Estimated by a model fitted to DFT

{"formula": "F-43m CuI(100) on F-43m CdS(100)", "xc": "ML-estimated r2SCAN+rVV10", "interfacial work of separation [J/m2]": 1.21}